# Estimates from a network trained on simulations for real and hypothetical materials (not simulated directly)

We ran ML-r2SCAN on the (02-21) surface of Li2SiO3 (R3) and found that its surface energy is 1.01 J/m2.